Learned estimates of DFT results for known or invented materials (not first-principles results):

ML-HSE06 predicts that O vacancy in Sr3Ca2O5 in P4/nmm (remark: further charges may be stable) has a charge-state transition level (0/+) referenced to the VBM of 3.87 eV.